Estimated by a model fitted to DFT

formula  symmetry  system  functional  remark  result
baddeleyite-type HfO2  -  Li at an interstitial site directly beside substitutional P on the O site  ML-predicted HSE06  -  pair binding energy (P_O(+5) + Li_i(+1) → P_O–Li_i(+6)) -0.64 eV
zinc-blende BAs  -  W on B's site next to interstitial Na  estimated HSE06  -  binding energy of the neutral pair 0.68 eV
cubic AlAs  -  vacancy on the As site next to a H_i interstitial  ML-estimated HSE06  -  binding energy (positive if they attract) (between neutral defects) 2.81 eV
HfZrO4  Pc  nearest-neighbor pair of phosphorus on the oxygen site and germanium in place of one hafnium atom, an ordered alloy  ML-HSE06  shallow levels aren't counted  depth of the +5/+3 level below the CBM 3.51 eV
bulk 2H-MoS2  -  Sn_Mo substitutional defect directly beside a single Br atom replacing S  surrogate HSE06  -  binding energy (positive if they attract) (Br_S(+1) + Sn_Mo(-2) → Br_S–Sn_Mo(-1)) 1.04 eV
germanium  -  Sb on the Ge site paired with a Ge vacancy with charge -1  ML-HSE06  -  diffusion barrier 0.95 eV
zinc-blende InP  F-43m  one Y atom in place of a host In atom as a nearest neighbour of C occupying one In site  ML-predicted HSE06  -  binding energy (attraction positive) for C_In(-1) + Y_In(0) → C_In–Y_In(-1) 0.37 eV
crystalline InGaZnO4, with Ga and Zn ordered in rows  -  Ta in place of one Zn atom next to a vacant Zn site  ML-estimated HSE06  -  binding energy for Ta_Zn(+3) + v_Zn(-2) → Ta_Zn–v_Zn(+1) 2.63 eV
monoclinic ZrO2  P21/c  As_Zr-N_O pair  surrogate HSE06  -  binding energy, neutral complex from neutral partners 2.98 eV
wurtzite GaN  P63mc  extra Be atom between lattice sites paired with the V_Ga defect at nearest-neighbour distance  ML-predicted HSE06  -  energy released by the reaction v_Ga(0) + Be_i(+2) → v_Ga–Be_i(+2) 2.1 eV
θ-Al2O3  C2/m  Cl on O's site next to interstitial Be  surrogate HSE06  shallow levels aren't counted  E_C − ε(+3/+1) 2.3 eV
rutile TiO2  -  interstitial nitrogen beside indium at a titanium site  ML-predicted HSE06  -  charge-conserving binding energy for In_Ti(-1) + N_i(+3) → In_Ti–N_i(+2) 0.39 eV
4H-SiC  -  N at a site normally held by C and Zn substituting for C side by side  ML-estimated HSE06  shallow levels aren't counted  +2/+1 charge-state transition energy above the VBM 0.22 eV
rutile GeO2  P42/mnm  substitutional P on the O site paired with substitutional Sn on the Ge site at nearest-neighbour distance  estimated HSE06  -  binding energy (positive if they attract) (Fermi level at the conduction band's bottom) 0 eV
zircon-type ZrSiO4  -  C replacing a Zr atom next to Hf at a Si site  ML-predicted HSE06  -  binding energy with pair and constituents neutral 0.95 eV
diamond cubic Si  Fd-3m  nearest-neighbor pair of a Fe_i interstitial and nitrogen at a silicon site  ML-estimated HSE06  -  binding energy of the 0 complex 1.31 eV
SiGe, ordered as zinc blende (the real alloy is random)  -  nearest-neighbor pair of selenium replacing a germanium atom and phosphorus on the germanium site  ML-predicted HSE06  shallow levels aren't counted  thermodynamic charge transition level (+1/0) from the valence band 1.04 eV
rock-salt MgO  -  Sb on interstitial sites in charge state +1  ML-estimated HSE06  -  migration barrier 0.91 eV
β-Ga2O3  -  complex of an As_O substitution and magnesium at a gallium site  ML-predicted HSE06  -  binding energy of the complex formed via As_O(0) + Mg_Ga(-1) → As_O–Mg_Ga(-1) -0.16 eV
ZnS  F-43m  vacancy-mediated Ti diffusion, zinc-blende, on Zn's site, paired with a vacancy of Zn, charge 0  estimated HSE06  -  activation energy for migration 1.53 eV
AlN  P63mc  Ar migration by the interstitial mechanism, wurtzite, charge 0  ML-estimated r2SCAN  -  hopping barrier for long-range diffusion 0.88 eV
β-Si3N4  P63/m  As on Si's site next to Zr on Si's site  ML-estimated HSE06  shallow levels aren't counted  -1/-2 thermodynamic level (from VBM) 4.71 eV
zinc-blende GaAs  -  substitutional Mn on the Ga site paired with a single Mg atom replacing Ga at nearest-neighbour distance  estimated HSE06  shallow levels aren't counted  thermodynamic charge transition level (-1/-2) from the valence band 0.67 eV
zinc-blende GaP  -  nearest-neighbour pair of Sr at a site normally held by Ga and P substituting for Ga  estimated HSE06  -  binding energy evaluated at the conduction band's bottom 0.29 eV
ZnSe  -  interstitial Sb atom in charge state +1, zinc-blende  ML-r2SCAN  -  migration barrier 0.64 eV
cubic Sc2O3  Ia-3  Li_Sc-Be_i complex  ML-predicted HSE06  shallow levels aren't counted  0/-2 thermodynamic level below the CBM 0.22 eV
α-quartz SiO2  -  nearest-neighbour configuration of Br substituting for O and Ga at a site normally held by Si  estimated HSE06  -  complex binding energy for total charge -2 -0.16 eV
zinc-blende CdTe  -  Nb in interstitial configuration carrying total charge +1  ML-predicted r2SCAN  -  activation energy for migration 0.93 eV
rhombohedral LaAlO3  R-3c  As_O-Li_La pair  ML-HSE06  -  binding energy (positive if they attract) (between neutral defects) 4.63 eV
zinc-blende GaSb  F-43m  magnesium on the gallium site next to substitutional rhenium on the gallium sublattice  ML-estimated HSE06  shallow levels aren't counted  location of ε(0/-1) above the valence band edge 0.49 eV
cuprite Cu2O  -  nearest-neighbor pair of interstitial carbon and zirconium substituting for copper  estimated HSE06  -  binding energy (positive if they attract) (Zr_Cu(+1) + C_i(0) → Zr_Cu–C_i(+1)) 0.8 eV
hafnon, HfSiO4  -  W at a site normally held by Si and one F atom in an interstitial position on neighbouring sites  ML-HSE06  shallow levels aren't counted  transition level above valence band (+1/0) 3.94 eV